Machine-learning estimates, not calculations

Calculations on the Ga interstitial, q = +1 in LiTaO3 (rhombohedral) with ML-r2SCAN yield a migration barrier of 1.05 eV.
Calculations on the 0 state of Te atom at an interstitial site in MgO (rock-salt) with ML-predicted r2SCAN yield a migration barrier of 1.02 eV.
With ML-estimated r2SCAN, we obtain for S migration by the interstitial mechanism in YF3 (Pnma) (orthorhombic, charge -2) an energy barrier for diffusion (excluding formation) of 1.1 eV.
Calculations on N on Mo moving with a neighbouring V_Mo in bcc Mo with ML-estimated r2SCAN yield a migration energy of 1.43 eV.
Calculations on Sb_Ge + V_Ge complex carrying total charge -1 in Ge (diamond-cubic) with ML-predicted r2SCAN yield a migration barrier of 1.01 eV.
Calculations on S(i) with charge +4 in wurtzite ZnO with ML-predicted HSE06 yield a kinetic barrier to long-range diffusion of 1.68 eV.
With ML-r2SCAN, we obtain for migration of interstitial W in SiC (P63mc) (4H, charge +4) a migration barrier of 2.07 eV.
Calculations on Sb_int [-1] in Ga2O3 (C2/m) (β-phase) with ML-predicted r2SCAN yield an energy barrier for diffusion (excluding formation) of 0.49 eV.
With ML-estimated HSE06, we obtain for Nb interstitial carrying total charge +2 in ZrSiO4 (zircon-type) an energy barrier for diffusion (excluding formation) of 0.56 eV.
With ML-estimated r2SCAN, we obtain for the 0 state of Hf_i in BeO (wurtzite) a long-range migration barrier of 1.67 eV.
Calculations on Sc on interstitial sites carrying total charge +1 in bulk 2H-WSe2 with estimated HSE06 yield a long-range migration barrier of 1.53 eV.
Calculations on C hopping via vacancies in HfSiO4 (I41/amd) (zircon-type, on O's site, paired with a vacancy of O, charge +2) with ML-estimated HSE06 yield a kinetic barrier to long-range diffusion of 2.33 eV.
With ML-HSE06, we obtain for the +2 state of mobile interstitial Pd in Cu2O (cuprite) a long-range migration barrier of 0.8 eV.
With ML-predicted HSE06, we obtain for migration of interstitial Sb in SnO (P4/nmm) (tetragonal, charge -1) a migration barrier of 0.75 eV.
Calculations on interstitial Ag diffusion in GaP (F-43m) (zinc-blende, charge +2) with surrogate r2SCAN yield a long-range migration barrier of 0.54 eV.
With ML-r2SCAN, we obtain for the +2 state of Pd interstitial in SiGe (ordered zinc-blende) a diffusion barrier of 0.58 eV.
Calculations on Sr migration by the interstitial mechanism in BN (F-43m) (zinc-blende, charge +2) with ML-predicted r2SCAN yield a long-range migration barrier of 2.18 eV.
Calculations on Ga(i) carrying total charge +3 in ZnS (zinc-blende) with estimated r2SCAN yield an activation energy for migration of 1.32 eV.
With ML-r2SCAN, we obtain for the P_As-V_As pair [+1] in zinc-blende AlAs a long-range migration barrier of 2.5 eV.
Calculations on Br(i) in charge state +3 in GeO2 (α-quartz) with ML-estimated r2SCAN yield an energy barrier for diffusion (excluding formation) of 0.97 eV.
Calculations on the +2 state of Mn(i) in bixbyite Sc2O3 with estimated r2SCAN yield a rate-limiting migration barrier of 1.12 eV.
Calculations on Se migration by the vacancy mechanism in AlN (P63mc) (wurtzite, on N's site, paired with a vacancy of N, charge +2) with surrogate HSE06 yield an activation energy for migration of 4.87 eV.
Calculations on C_Ni + V_Ni complex in Ni (Fm-3m) (fcc) with ML-r2SCAN yield a migration barrier of 1.17 eV.
Calculations on mobile interstitial Pd, q = +1 in InGaAs2 (P-4m2) (ordered zinc-blende) with ML-r2SCAN yield a long-range migration barrier of 0.29 eV.